# Machine-learning estimates for materials that may not exist (not simulated directly)

[ML-r2SCAN with HSE06 band edges] GaN (000-1) contacted by NbB (remark: this method failed a lab check): electron barrier = 0.20 eV
[ML-r2SCAN meta-GGA] Sc6B2O [Fm-3m, #225]: mean linear thermal expansion at 300 K = 9.5 ppm/K